Estimates for ideal, clean interfaces

Ru₅Si₃ (010)/CoPt (101) junction by ML-predicted r2SCAN+rVV10 -> work of separation 3.8 J/m²
Ag (001)/calcite-type MgCO₃ (10−14) stack by ML-predicted r2SCAN+rVV10 (remark: this method failed a lab check: a work of adhesion's change between two substrates) -> work of separation 0.5 J/m²
RuTe₂ (100)/HgCdTe₂ (100) [zincblende (110)] junction by ML-predicted r2SCAN+rVV10 -> work of separation 0.6 J/m²
Pa (110)/Ti₂N (210) junction by ML-predicted r2SCAN+rVV10 -> work of separation 3.7 J/m²